Throughout this document, values are a machine-learned model's estimates of what the named functional would produce, not calculations or measurements. Some random noise has been added.

Turning to Bi on a lattice site next to Pt on a lattice site in germanium, the estimated HSE06 hybrid DFT binding energy (positive if they attract) (between neutral defects) amounts to about 1.5 eV.
With estimated r2SCAN meta-GGA, the segregation energy (minimum dopant energy over interface sites minus its energy within the semiconductor) for interstitial N at the interface between Tl (hcp) and SiGe(100) (remark: an idealized interface) is about -1.36 eV.
For palladium at an interstitial site next to a bismuth dopant on a phosphorus site in zincblende indium phosphide (F4̄3m), the estimated HSE06 hybrid DFT binding energy E_b (neutral defects, energy released on pairing) is 0.2 eV.
For one Zn atom in an interstitial position at the junction of a-Ta₀.₇La₀.₃O₂.₂ and Si(100) (remark: an idealized interface; a learned potential made the glass), estimated r2SCAN meta-GGA gives the bulk-to-interface transfer energy (dopant energy at the best interface site minus that in the semiconductor) as -1.4 eV.
The interstitial detachment energy (cost of moving the added interstitial far from the cluster, all species neutral) obtained with estimated HSE06 hybrid DFT for an interstitial Al atom added to the Sn3V complex in diamond cubic elemental silicon is about 3.3 eV.
Entry for Pd(111) on CaO(110) with C at a coverage of 1/2 ML where the two meet (remark: not checked against measurements): estimated r2SCAN meta-GGA work of separation (relaxed, with the impurity staying on whichever surface gives the lower energy) = about 2.01 J/m².
In this work, the film-substrate work of separation (including relaxation, with the impurity remaining on the surface where it is more stable) for Rh(111) in contact with VN(001) across an interface containing 3.3e14 atoms/cm² of H (remark: not checked against measurements) at the estimated r2SCAN meta-GGA level is 1.7 J/m².
Our estimated r2SCAN meta-GGA estimate of the interfacial segregation energy (energy at the preferred interface site, taking the semiconductor interior as zero) for a substitutional Al atom at the interface between a-Zr₀.₇La₀.₃O₁.₈₅ and Si(100) (remark: an idealized interface; a learned potential made the glass) is -1.1 eV.
Applied to interstitial Ta sitting between the Ni₃Ge (Cu3Au type) film and the Si(110) surface (remark: an idealized interface), estimated r2SCAN meta-GGA gives the segregation energy as -2.8 eV.
For the relaxed work of separation (cost per unit area of detaching the film, with the impurity on the more favourable face) of the Rh(001)/ZrSiO₄(101) stack with 7.6 atoms/nm² of C between the layers (remark: not checked against measurements), estimated r2SCAN meta-GGA yields about 0.66 J/m².
